Estimated by a model fitted to DFT

Task: estimate the ML-r2SCAN+rVV10 result for Fd3̄m ScNi₂(111) deposited on P6̄m2 GaSe(0001) (remark: this method failed a lab check: work of separation).
Answer: work of separation 1.38 J/m²

Q: What does ML-r2SCAN+rVV10 give for P3̄m1 HfSe₂(0001) deposited on R3̄c GaF₃(0001)?
A: The work of separation is 0.12 J/m².

Q: What does ML-r2SCAN+rVV10 give for Pnma Ru4Si3(010) on Pnnm Pd2B(101)?
A: The work of separation is 3.67 J/m².

Task: estimate the ML-r2SCAN+rVV10 result for P6₃/mmc Sr(0001) deposited on Fd3̄m LiZn(100).
Answer: work of separation 1.05 J/m²

Q: What does ML-r2SCAN+rVV10 give for Fm3̄m NiO(100) deposited on Fm3̄m CsH(110)?
A: The work of separation is 0.51 J/m².

Q: What does ML-r2SCAN+rVV10 give for Cmcm ZrSi(111) deposited on F4̄3m ScNiBi(110) (remark: this method failed a lab check: work of separation)?
A: The work of separation is 2.13 J/m².

Task: estimate the ML-r2SCAN+rVV10 result for Cmmm BiTi₈O₇(010) deposited on P6₃/mmc BaAgP(0001) (remark: this method failed a lab check: work of separation).
Answer: work of separation 1.07 J/m²

Task: estimate the ML-r2SCAN+rVV10 result for Fd3̄m MgCu₂(100) deposited on Pm3̄m SrTl(111).
Answer: work of separation 1.84 J/m²